Estimated by a model fitted to DFT

compound; symmetry; system; method; remark; result
4H-silicon carbide; No. 186; Hf–vacancy pair moving on the C sublattice, q = 0; surrogate DFT-HSE06; -; migration barrier 4.98 eV
2H-tungsten diselenide; No. 194; Mo-Lu pair (MoW–LuW); surrogate DFT-HSE06; -; binding energy of the complex for (Lu_W-Mo_W)⁻ formed from Lu_W⁻ + Mo_W⁰ (positive if bound) -0.1 eV
cubic yttrium oxide; -; Zr-Ga pair (ZrY–GaO); ML-predicted DFT-HSE06; -; binding energy of the complex for Fermi level in the middle of the gap (positive if bound) 0.51 eV
β-silicon nitride; -; Nb-Na pair (NbSi–NaSi); ML-predicted DFT-HSE06; -; binding energy of the complex for (Na_Si-Nb_Si)⁻ formed from Na_Si²⁻ + Nb_Si⁺ (positive if bound) 1.71 eV
zinc blende boron nitride; No. 216; interstitial K (Kᵢ) diffusion, q = +1; ML-predicted DFT-r2SCAN; -; migration barrier 1.73 eV
θ-alumina; No. 12; vacancy-Sc pair (VO–ScAl); ML-predicted DFT-HSE06; -; binding energy of the complex for neutral pair from neutral constituents (positive if bound) 0.33 eV
monoclinic zirconia; No. 14; Cu-Hf pair (Cuᵢ–Hf_Zr); surrogate DFT-HSE06; -; binding energy of the complex for Fermi level in the middle of the gap (positive if bound) 0.02 eV
wurtzite aluminum nitride; No. 186; Fe-Be pair (FeAl–BeAl); estimated DFT-HSE06; -; binding energy of the complex for Fermi level at the valence band maximum (positive if bound) 0.14 eV
monoclinic HfO2; P21/c; Lu on Hf's site next to Mn on Hf's site; surrogate DFT-HSE06; shallow levels aren't counted; Ec − ε(0/-) 4.35 eV
beta-Ga2O3; C2/m; Ca on Ga's site next to Nb on Ga's site; estimated DFT-HSE06; shallow levels aren't counted; ε(2+/+) − Ev 0.19 eV
wurtzite gallium nitride; -; K-B pair (KGa–BGa); ML-DFT-HSE06; -; binding energy of the complex for Fermi level in the middle of the gap (positive if bound) 0.84 eV
Pt; Fm-3m; vanadium migration by the vacancy mechanism, fcc, on Pt's site, paired with a vacancy of Pt; surrogate DFT-r2SCAN; -; migration barrier 1.2 eV